Within ML-HSE06 with spin–orbit coupling, the Ge0.53125Si0.46875/Ge0.75Si0.25 heterojunction on Si0.75Ge0.25(110) (remark: this method failed a lab check) is found to have a CBM of Si0.25Ge0.75 relative to Si0.46875Ge0.53125 of 0.04 eV.